These calculated values have been blurred a little, so none is exact

W, W-site Au with an adjacent W vacancy, bcc
functional: approximate r2SCAN
migration barrier (in all three dimensions): 2 eV